orthorhombic CsF6KPbSr (space group #63); ML-PBE0; ΔH_f -3.08 eV atom⁻¹
orthorhombic BrGeP (space group #62), Se replacing Br (Se_Br); an ML model of the study of a defect (r2SCAN+rVV10, against HSE06's band edges, with one trapped carrier's self-interaction removed) (remark: further charges may be stable); defect formation enthalpy at mid-gap E_F under the growth conditions most favourable to the defect 0.95 eV
monoclinic HgNb2O6 (space group #12); ML-DFT (r2SCAN); ε_elec from r2SCAN 5.16
trigonal AlCo2Si2 (space group #164), (10-10) surface; ML-DFT (r2SCAN); surface energy γ 1.96 J m-2
Pt(111) in contact with LiTaO3(10−10); ML-r2SCAN+rVV10 with HSE06 band edges; n-SBH 2.26 eV
hexagonal Au10Mn5YbZr2 (space group #194); ML-DFT (r2SCAN); plasma frequency 2.86 eV
cubic YSe(100) on cubic PbSe(100); ML-r2SCAN+rVV10 with HSE06 band edges (remark: this method failed a lab check); n-SBH -0.72 eV
Ibam Ba2ZnAs2(010) on Fm-3m CsF(110), fit 3; ML-r2SCAN+rVV10 with HSE06 band edges; valence-band offset (Ba2ZnAs2 minus CsF) 5.51 eV